Calculated results with some random noise added

Within approximate HSE06, the Lu-Si pair (LuHf–SiHf) in monoclinic hafnia is found to have a (1-/0) level relative to the valence band maximum of 1.06 eV. F on O's site next to interstitial H in θ-Al2O3 (C2/m) was studied in approximate HSE06, where its (2-/0) level relative to the valence band maximum equals 7.17 eV.